{"compound": "MoPt2Si3 contact on Si (111)", "method": "ML-DFT-r2SCAN", "interfacial energy [J/m2]": 0.62}
{"compound": "NbAu2 contact on Ga2AsP (001)", "method": "ML-DFT-r2SCAN", "interfacial energy [J/m2]": 1.10}
{"compound": "YGa2 on AlGaSb2(001)", "method": "ML-DFT-r2SCAN", "interfacial energy [J/m2]": 0.39}
{"compound": "NbB contact on Ge (100)", "method": "ML-DFT-r2SCAN", "interfacial energy [J/m2]": 1.64}
{"compound": "ZrGa2 contact on ZnS (110)", "method": "ML-DFT-r2SCAN", "interfacial energy [J/m2]": 0.42}
{"compound": "Sc contact on β-Ga2O3 (001)", "method": "ML-DFT-r2SCAN", "interfacial energy [J/m2]": -6.56}
{"compound": "NbH2 contact on SiGe (100)", "method": "ML-DFT-r2SCAN", "interfacial energy [J/m2]": 1.10}
{"compound": "CaGe on CdSe(10-10)", "method": "ML-DFT-r2SCAN", "interfacial energy [J/m2]": -1.48}
{"compound": "Ti2Ga3 contact on GaSb (100)", "method": "ML-DFT-r2SCAN", "interfacial energy [J/m2]": 1.00}
{"compound": "PdCu3 contact on AlGaSb2 (001)", "method": "ML-DFT-r2SCAN", "interfacial energy [J/m2]": 0.28}
{"compound": "Pt2Si contact on Cd2SeTe (110)", "method": "ML-DFT-r2SCAN", "interfacial energy [J/m2]": 0.98}
{"compound": "RhSn contact on InAlAs2 (001)", "method": "ML-DFT-r2SCAN", "interfacial energy [J/m2]": 0.88}
{"compound": "Eu contact on AlSb (001)", "method": "ML-DFT-r2SCAN", "interfacial energy [J/m2]": -2.56}
{"compound": "TaPd3 contact on AlP (001)", "method": "ML-DFT-r2SCAN", "interfacial energy [J/m2]": 0.70}
{"compound": "ZrGa on InGaP2(110)", "method": "ML-DFT-r2SCAN", "interfacial energy [J/m2]": -0.11}
{"compound": "Cr3Ge contact on 4H-SiC (000-1)", "method": "ML-DFT-r2SCAN", "interfacial energy [J/m2]": 2.48}